# Neural-network predictions

- (110) In4Cd4Pd4IrLi3 surface (Fm-3m, no. 225): an ML model of the study of adsorption in HSE06 (starting from r2SCAN's structures) adsorption energy E_ads of F at the HSE06 level -0.91 eV
- Al0.0625Ga0.9375As0.3125P0.6875/Al0.375Ga0.625As0.625P0.375 heterostructure, pseudomorphic on GaAs(001): ML-HSE06 + SOC (remark: this method failed a lab check) Ev(first layer) - Ev(second layer) 0.11 eV
- BiTiGaO5 (Pbam), (061) surface: ML-r2SCAN+U ionization energy 6.47 eV
- Be2GeS4 (Pnma): ML-r2SCAN, quasi-harmonic to first order r2SCAN-calculated average linear thermal expansivity at T = 300 K 8.1 ppm/K
- glassy Ge0.14Te0.35Se0.51: ML-r2SCAN+rVV10 (remark: a learned potential made the glass) ρ 4.83 g/cc
- Co2NiOs (Cmcm), (131) surface: ML-r²SCAN specific surface energy 2.47 J/m²
- Ta2Ni contact on GaN(000-1): ML-r²SCAN interfacial energy 1.00 J/m²
- SrSnO3/SrHfO3 heterostructure, pseudomorphic on KNbO3(001): an ML model of a dielectric-dependent hybrid + SOC (remark: this method failed a lab check) Ev(first layer) - Ev(second layer) -0.25 eV
- Na2CaGe2S4 (C2/m): ML-HSE06 estimated Eg 1.51 eV
- melt-quenched amorphous Fe0.69Ta0.18B0.13: ML-r²SCAN (remark: a learned potential made the glass; the modulus is about 15% above a fully relaxed glass's) elastic modulus 162 GPa
- β-Ga2O3/β-Al0.25Ga1.75O3 on β-In0.5Ga1.5O3(001): an ML model of a dielectric-dependent hybrid + SOC (remark: this method failed a lab check) Ec(second layer) - Ec(first layer) 0.16 eV
- Au3Rb2 (Immm, no. 71): ML-r2SCAN+rVV10 shear modulus μ 16.4 GPa
- Mn3AsON3 (R3m, no. 160): ML-r²SCAN bulk modulus B 85 GPa
- Nb, Rh in dilute solid solution: ML-r²SCAN heat of solution ΔH_sol from the pure element -1.41 eV
- Pt2FeW (P4/mmm, no. 123), neutral vacancy on the Fe sublattice, Fe-rich: ML-r²SCAN ΔEf 1.36 eV
- (11-20) RhZnF6 surface (R-3, no. 148), from the bulk band edges: ML-r²SCAN ionization energy 8.59 eV
- Na4NiFe3P4O16 (P-1, no. 2): ML-HSE06, on the structure from r2SCAN+U optical permittivity ε_opt 2.77
- NiCoMg14O16 (P4/mmm, no. 123): ML-r2SCAN+U valence-band hole effective mass 8.1 m_0
- RhBO3 (P6_3/m, no. 176): ML-r²SCAN bulk modulus B 137 GPa
- PaCe2La4K5Se12 (R3m, no. 160): ML-r2SCAN+rVV10 estimated Eg 0.00 eV
- LiBe5NO2F12 (P1, no. 1): ML-r2SCAN+rVV10 enthalpy of formation -2.89 eV/atom
- glassy Nb0.21Te0.57S0.22: ML-r²SCAN (remark: a learned potential made the glass) DC dielectric constant 24.3
- amorphous SiO2/HfO2 with an oxide layer of 75% La and 25% Mo: ML-r²SCAN (remark: a learned potential made the glass; this method failed a lab check; the HfO2 is largely crystalline) threshold-voltage change (ΔVTH) -0.517 V
- crystalline Ti3Pt on top of HfSiO4, with 7 O/nm² at the interface: ML-r²SCAN (remark: a learned potential made the glass) unrelaxed Wad 2.37 J/m²